Predictions of a model fitted to DFT for possibly hypothetical materials

Within ML-HSE06, vanadium replacing Mg in Mg₂HgTe₃ [Cc] (remark: further charges may be stable) is found to have a donor level (+1/0) above Ev of 0.91 eV. Within ML-r2SCAN, Na₂Li₂SmGa₈Au₇ [P1] is found to have a shear modulus G of 25.3 GPa.